ML-r²SCAN+U gives SnZrF6 [R-3] a compressional wave velocity of 2.58 km s⁻¹.

ML-DFT-r2SCAN gives rhombohedral Ru₄Sc₃Ti [R3̄m, no. 166] a Fermi-level density of states g(EF) in the presence of SOC of 0.632 per eV per atom.

ML-DFT-r2SCAN gives Ca2Hf3GaSn4Rh6 [I4/mmm] a minimum Drude plasma frequency over polarization directions of 1.57 eV.

ML-DFT-r2SCAN gives hexagonal LaMg₃N₃ [P6₃/mmc, no. 194] a stiffness coefficient c44 of 73.0 GPa.

ML-DFT-r2SCAN gives orthorhombic Ag₂Ca₃Pt₉ [Immm, no. 71] a largest principal value of ωp of 3.98 eV.

ML-DFT-r2SCAN gives orthorhombic Ge₈SiTh₄ [Pmm2, no. 25] a perceptual lightness L* of 78.0.

ML-r²SCAN+rVV10 predicts that rhombohedral STa₃Te₄Y₈ [R3̄m, no. 166] has a reflection dip wavelength λ_dip of 503 nm.

ML-DFT-r2SCAN predicts that tetragonal InLa₂Ni₇ [I4/mmm, no. 139] has a resistivity × MFP along the best axis of 17.5 ×10⁻¹⁶ Ω m².

ML-r²SCAN+U gives K2Zn4Co2Si4O15 [Imm2] a highest phonon frequency ω_max of 1093 cm^-1.

ML-DFT-r2SCAN gives rhombohedral C₂Nb₂V [R3m, no. 160] an imaginary part of the interband dielectric function at 3 eV of 16.6.

ML-DFT-r2SCAN gives SnTe2Pt8S6 [P21212] a small-sphere absorption in water over the 700–1350 nm range of 2.90 μm²/μm³.

ML-DFT-r2SCAN predicts that orthorhombic CaPt₂ [Pmma, no. 51] has a Debye temperature θD of 265 K.